Estimates for ideal, clean interfaces

Q: What does ML-estimated r2SCAN+rVV10 give for Pd$_2$Ge (10$\bar{1}$0) grown on hexagonal Co (10$\bar{1}$1)?
A: The work of separation is 3.4 J/m².

Q: What does ML-estimated r2SCAN+rVV10 give for MgAu (100) grown on Ta$_2$B (001)?
A: The work of separation is 3.1 J/m².

Q: What does ML-estimated r2SCAN+rVV10 give for Er (0001) grown on HfB$_2$ (0001)?
A: The work of separation is 5 J/m².

Q: What does ML-estimated r2SCAN+rVV10 give for NiMnSb (110) grown on Cu$_3$NbSe$_4$ (110) (remark: this method failed a lab check: work of separation)?
A: The work of separation is 1.3 J/m².

Q: What does ML-estimated r2SCAN+rVV10 give for Cu$_3$Al (100) grown on NbAs (103)?
A: The work of separation is 2.1 J/m².

Q: What does ML-estimated r2SCAN+rVV10 give for Cmcm YGe(010) on R-3m RbDyS2(11-20) (remark: this method failed a lab check: work of separation)?
A: The work of separation is 1.2 J/m².

Q: What does ML-estimated r2SCAN+rVV10 give for WN (10$\bar{1}$0) grown on TaB (010)?
A: The work of separation is 4.1 J/m².

Task: estimate the ML-estimated r2SCAN+rVV10 result for Sr(001) on YVO4(100) (zircon structure) (remark: this method failed a lab check: a work of adhesion's change between two substrates).
Answer: work of separation 1.1 J/m²

Q: What does ML-estimated r2SCAN+rVV10 give for LaSe (100) grown on NiB (010)?
A: The work of separation is 2 J/m².

Task: estimate the ML-estimated r2SCAN+rVV10 result for Pca21 HfO2(100) on P21/m HfSe3(10-1).
Answer: work of separation 0.7 J/m²

Task: estimate the ML-estimated r2SCAN+rVV10 result for body-centered cubic W (100) grown on V$_2$AlC (0001).
Answer: work of separation 5.3 J/m²

Task: estimate the ML-estimated r2SCAN+rVV10 result for Fm-3m Ag(111) on Ama2 Sr2SnS4(010) (remark: this method failed a lab check: work of separation).
Answer: work of separation 0.6 J/m²

Q: What does ML-estimated r2SCAN+rVV10 give for YIr$_2$ (110) grown on Ti$_3$Ge (110)?
A: The work of separation is 4.3 J/m².

Task: estimate the ML-estimated r2SCAN+rVV10 result for I4/mcm Ta5Ge3(110) on P63/mmc Os(0001).
Answer: work of separation 5.1 J/m²

Task: estimate the ML-estimated r2SCAN+rVV10 result for Pd$_7$Se$_4$ (010) grown on Sr$_4$As$_2$O (001) (remark: this method failed a lab check: work of separation).
Answer: work of separation 1.8 J/m²

Task: estimate the ML-estimated r2SCAN+rVV10 result for HfIr$_3$ (100) grown on WO$_3$ (001) (remark: this method failed a lab check: work of separation).
Answer: work of separation 2 J/m²

Task: estimate the ML-estimated r2SCAN+rVV10 result for TaRu (101) grown on CrO$_2$ (110).
Answer: work of separation 3.9 J/m²

Task: estimate the ML-estimated r2SCAN+rVV10 result for Li (111) grown on K$_2$PtS$_2$ (001) (remark: this method failed a lab check: work of separation).
Answer: work of separation 0.6 J/m²

Task: estimate the ML-estimated r2SCAN+rVV10 result for WN (0001) grown on VN (100).
Answer: work of separation 3.6 J/m²

Task: estimate the ML-estimated r2SCAN+rVV10 result for HoTl (110) grown on Y$_2$Si$_2$O$_7$ (110) (remark: this method failed a lab check: work of separation).
Answer: work of separation 1.3 J/m²

Task: estimate the ML-estimated r2SCAN+rVV10 result for ThGe (100) grown on ScSe (100).
Answer: work of separation 0.9 J/m²

Task: estimate the ML-estimated r2SCAN+rVV10 result for Ti$_5$Si$_3$ (10$\bar{1}$0) grown on KZnF$_3$ (100) (remark: this method failed a lab check: work of separation).
Answer: work of separation 2.4 J/m²

Q: What does ML-estimated r2SCAN+rVV10 give for Ti$_2$GaN (0001) grown on Fe$_3$C (010)?
A: The work of separation is 4.9 J/m².

Task: estimate the ML-estimated r2SCAN+rVV10 result for TaSb$_2$ (001) grown on AgCuS (100) (remark: this method failed a lab check: work of separation).
Answer: work of separation 1.9 J/m²

Task: estimate the ML-estimated r2SCAN+rVV10 result for C2/m ZnV2O6(001) on Pnnm RuSb2(010).
Answer: work of separation 0.3 J/m²

Task: estimate the ML-estimated r2SCAN+rVV10 result for La(111) on BaO-ended BaTiO3(001) (cubic perovskite structure) (remark: this method failed a lab check: a work of adhesion's change between two substrates).
Answer: work of separation 1 J/m²

Task: estimate the ML-estimated r2SCAN+rVV10 result for LaCd (110) grown on Y$_2$O$_3$ (110) (remark: this method failed a lab check: work of separation).
Answer: work of separation 2.1 J/m²

Task: estimate the ML-estimated r2SCAN+rVV10 result for PdS (110) grown on BaAgP (10$\bar{1}$0).
Answer: work of separation 1.5 J/m²

Task: estimate the ML-estimated r2SCAN+rVV10 result for Na (110) in contact with Co2Si-type Ni$_2$Si (210) (remark: this method has passed no lab check, and failed one on pairs that react).
Answer: work of separation 1.5 J/m²

Q: What does ML-estimated r2SCAN+rVV10 give for t-ZrO$_2$ (001) grown on InF$_3$ (10$\bar{1}$4)?
A: The work of separation is 1.9 J/m².

Q: What does ML-estimated r2SCAN+rVV10 give for rhombohedral GeTe (11$\bar{2}$0) grown on Sr$_2$NBr (10$\bar{1}$4)?
A: The work of separation is 0.9 J/m².

Task: estimate the ML-estimated r2SCAN+rVV10 result for P63/mmc Os(10-10) on Ccce AuSn4(001).
Answer: work of separation 2.9 J/m²